These calculated values have been blurred a little, so none is exact

Within approximate HSE06, Lu on Hf's site next to Mg on Hf's site in monoclinic HfO2 (space group P21/c) (remark: the host may rearrange around Lu_Hf–Mg_Hf(+2); the host may rearrange around Lu_Hf–Mg_Hf(+1)) is found to have a +2/+1 level, VBM-referenced of 0.27 eV. The nearest-neighbour configuration of a single B atom replacing Si and O on the N sublattice in β-Si3N4 was studied in approximate HSE06, where its energy released by the reaction B_Si(-1) + O_N(+1) → B_Si–O_N(0) equals 2.16 eV. One P atom in place of a host S atom in the first coordination shell of the V_S defect in molybdenite (MoS2) (space group P63/mmc) was studied in approximate HSE06, where its 0/-1 ionization level above the VBM equals 0.43 eV. La on Hf's site next to Si on Hf's site in hafnon (HfSiO4) was studied in approximate HSE06, where its stabilization energy of the pair in La_Hf(-1) + Si_Hf(-2) → La_Hf–Si_Hf(-3) equals -0.04 eV. A vacancy on the Sc site next to a H atom at an interstitial site in cubic Sc2O3 (space group Ia-3) was studied in approximate HSE06, where its binding energy with pair and constituents neutral equals 4.96 eV. The N_Si-C_i pair in diamond cubic Si was studied in approximate HSE06, where its fixed-charge binding energy (q = +1) equals 3.44 eV. Within approximate HSE06, Ca at a site normally held by Al and F substituting for O on neighbouring sites in corundum (Al2O3) is found to have a neutral binding energy of 7.93 eV. Within approximate HSE06, one Ta atom in place of a host Hf atom in the first coordination shell of the Al-on-Hf substitution in Hf0.5Zr0.5O2 in hafnia's polar orthorhombic form, with Hf and Zr in alternate (001) planes is found to have a reaction energy gain for Al_Hf(-1) + Ta_Hf(0) → Al_Hf–Ta_Hf(-1) of 0.35 eV.